Estimates, from a fitted model

For each compound: ML-estimated enthalpy of formation [eV/atom]; ML-estimated highest phonon frequency [cm^-1]; ML-estimated characteristic Debye temperature [kelvin]; ML-estimated temperature of fusion [K]
CsCd3H5C12N20 = 0.07 3048 283 716
yttrium zirconate (Y₂Zr₂O₇) = -3.84 781 582 2538
Cd₂Au = -0.15 131 166 762
RbSmZrAuF₁₁ = -3.15 696 221 817
Mg₂Pd₁₁ = -0.27 257 292 1631
Zn2N6 = 0.43 2159 280 569
CsGdO₂ (space group R3̄m, no. 166) = -2.91 433 285 1906
TeH₂OF₅ = -1.71 2144 213 354